# Properties predicted by machine learning for possibly hypothetical materials

CoSiSbO6 (P42nm), at 300 K / ML-r2SCAN+U / phonon thermal conductivity 23.8 W/m-K
BaVO2(NbO4) (P21/c), at 300 K / ML-r2SCAN / phonon thermal conductivity 1.55 W/m-K
CsZn2(BO3)Br2 (No. 155), calculated at 300 K / ML-r2SCAN / phonon thermal conductivity 0.85 W/m-K
Ra8Mg3ZnSb8 (P21), at 300 K / ML-r2SCAN+rVV10 / phonon thermal conductivity 0.75 W/m-K